# Surrogate-model predictions (not simulated directly)

Calculations on a-SiO2/(Lu,Tm)O_x/a-HfO2 (Lu:Tm = 50:50 in the interlayer) with ML-r²SCAN (remark: a learned potential made the glass; this method failed a lab check; the HfO2 is largely crystalline) yield a threshold voltage shift ΔV_th of -0.239 V.
Calculations on a (11-26)-oriented rhombohedral NiSc2SnO6 surface (R3) with ML-r2SCAN+U yield a specific surface energy of 1.61 J/m².
With ML-r²SCAN, we obtain for tetragonal Mn2Ti3SnO12 (P-421m) (at a temperature of 300 K) an isotopically pure κ_ph of 7.1 W/mK.
Calculations on amorphous Ta2Zr2O9 on monolayer MoSe2 with ML-r2SCAN with hybrid band edges (remark: a learned potential made the glass; this method failed a lab check) yield a conduction-band edge of Ta2Zr2O9 above that of MoSe2 of 0.99 eV.
With ML-DD-RSH-CAM, we obtain for Mg-site W in triclinic MgSc3BeGaO8 (P-1) (remark: further charges may be stable) a (0/−) charge transition level above the VBM of 6.30 eV.
Calculations on the (100) surface of LaTa3N6 (P21/m) (from the bulk band edges) with ML-r²SCAN yield an ionisation energy of 4.22 eV.
With ML-HSE06 + SOC, we obtain for In0.5625Ga0.4375As0.5P0.5/In0.1875Al0.8125As on GaAs(001) (remark: this method failed a lab check) a conduction-band edge of In0.1875Al0.8125As above that of In0.5625Ga0.4375As0.5P0.5 of 0.34 eV.
With ML-r²SCAN, we obtain for orthorhombic AlCoB2 (Pmn21) an estimated energy gap of 0.00 eV.
Calculations on melt-quenched amorphous Ge–As–S (64 at.% Ge, 19 at.% As and 17 at.% S) with an ML model of a learned potential yield a density of 4.52 g/cc.
Calculations on ZnO/In0.0625Al0.9375N on In0.375Ga0.625N(0001) with ML-HSE06 + SOC (remark: this method failed a lab check) yield a conduction-band edge of In0.0625Al0.9375N above that of ZnO of 1.21 eV.
With ML-HSE, we obtain for O-site Be in monoclinic LuNbO4 (P2/c) (remark: further charges may be stable) a (+/0) charge transition level above the VBM of 3.93 eV.
Calculations on triclinic Ge13H11NO (P-1) with ML-r2SCAN+rVV10 yield a m_h* of 0.89 m_0.
Calculations on Li2CaMg5Al10Ag6 (I4mm) with ML-r²SCAN yield a Drude plasma energy ħΩ_p of 4.87 eV.
Calculations on a (101)-oriented orthorhombic MgTiN2 surface (Pnma) (from the bulk band edges) with ML-r²SCAN yield an ionisation energy of 3.90 eV.
Calculations on In0.3125Ga0.6875Sb/In0.8125Ga0.1875As0.8125Sb0.1875 on InAs(001) with ML-HSE06 + SOC (remark: this method failed a lab check) yield a conduction-band edge of In0.8125Ga0.1875As0.8125Sb0.1875 above that of In0.3125Ga0.6875Sb of -0.74 eV.
Calculations on tetragonal LaHfInAl (P4mm) with ML-r²SCAN yield a shear modulus G of 33.9 GPa.
With ML-r²SCAN, we obtain for a (10-11)-oriented trigonal VWMo surface (P3m1) a specific surface energy of 3.50 J/m².
With ML-r2SCAN+rVV10, we obtain for ML MoSe2 on an In(101) electrode an energy per unit area to separate the interface into unrelaxed slabs of 0.44 J/m².
With ML-r2SCAN+rVV10 with HSE06 band edges, we obtain for SrMg2As2(0001) (P-3m1) covered by Bi2O2Se(101) (I4/mmm), fit 2 a valence-band edge of Bi2O2Se above that of SrMg2As2 of -1.00 eV.
With ML-r2SCAN+rVV10, we obtain for BL La2PI2 (remark: this method failed a lab check) an interfacial work of separation of 0.207 J/m².
Calculations on the (102) surface of CsCuTe2 (P4/nmm) with ML-r2SCAN+rVV10 yield a work function of 4.18 eV.
With ML-r²SCAN, we obtain for a dilute solid solution of magnesium in hexagonal Sb (P63/mmc) a heat of solution with respect to the pure elemental solute of -0.07 eV.
Calculations on amorphous Al61Si39 oxynitride with 84% N with ML-r²SCAN (remark: a learned potential made the glass) yield a static k value of 9.7.
With ML-r²SCAN, we obtain for a (110)-oriented orthorhombic Nb2O5 surface (Pmmn) an ionisation energy of 6.97 eV.
With ML-r2SCAN+rVV10 with HSE06 band edges, we obtain for a TiSi2(010) (Cmcm) contact to CaS(100) (Fm-3m), fit 2 (remark: this method failed a lab check) an n-type Schottky barrier of 0.65 eV.
Calculations on the interface between Re2P and GaP(110) with ML-r²SCAN yield an interfacial energy of 1.47 J/m².
Calculations on monoclinic SrNi2P3 (P21/c) with ML-r²SCAN yield a shear modulus G of 35.6 GPa.
Calculations on NiSi/amorphous ZrO2 with ML-r²SCAN (remark: a learned potential made the glass; this method failed a lab check) yield an effective gate work function φ_m,eff of 4.08 eV.
With ML-r²SCAN, we obtain for melt-quenched amorphous SiGeAlOx (Si:Ge:Al = 88:7:5) (remark: a learned potential made the glass) a static k value of 3.96.
With ML-r²SCAN, we obtain for a (0001)-oriented trigonal LaNi2H2 surface (P-3m1) a specific surface energy of 1.06 J/m².
Calculations on a (101)-oriented monoclinic Os4Zn3 surface (C2/m) with ML-r2SCAN+rVV10 yield a work function of 4.97 eV.
Calculations on a (10-11)-oriented rhombohedral Li2Rh surface (R32) with ML-GGA-PBEsol yield a work function of 3.01 eV.